Learned estimates of DFT results (not simulated directly)

Crystal, Space group, Case, Theory, Remark, Result
cubic K4Si23, Pm-3n, (211) surface, ML-DFT (PBEsol), -, work function 3.63 eV
amorphous Si45Y38La10Mg7 oxide, -, -, ML-r2SCAN meta-GGA, a learned potential made the glass, form. energy -3.37 eV per atom
74.4SiO2-22B2O3-3.7ZrO2 glass (mol%), -, -, ML-r²SCAN+rVV10, a learned potential made the glass, mass density 2.15 g/cm3
tetragonal SrPt3Ge, I4mm, -, ML-r2SCAN meta-GGA, -, shear modulus 50 GPa
tetragonal CaMg3TiN4, I4_1/a, N vacancy, ML-DD-RSH-CAM, further charges may be stable, (0/−) acceptor level above the valence band 3.50 eV
Au2Pb/c-BN (110) Schottky junction, -, -, ML-r²SCAN with HSE06 band edges, this method failed a lab check, n-type SBH 1.97 eV
Ca2TeS3, P21/m, -, ML-r²SCAN+rVV10, -, average electron effective mass 0.31 m₀
orthorhombic PtOF2, Pca2_1, Cr substituting for Pt, ML-r²SCAN+rVV10 with HSE06 band edges, further charges may be stable, (0/−) acceptor level above the valence band 1.79 eV
orthorhombic Cs2AgVTe4, Fddd, (101) surface, ML-r²SCAN+rVV10, -, ionization energy 4.00 eV
hexagonal tungsten mononitride (10-10)/monoclinic bismuth diselenide (10-1), -, -, ML-r²SCAN+rVV10 with HSE06 band edges, this method failed a lab check, n-type SBH 0.35 eV
monoclinic CaBi3Se6, P2_1/m, -, ML-r²SCAN+rVV10, -, K0 38.2 GPa
monoclinic Ca3As2Se8, C2/c, -, "ML-r²SCAN, quasi-harmonic to first order", -, r2SCAN-calculated average linear thermal expansivity at T = 300 K 18.6 ×10⁻⁶ K⁻¹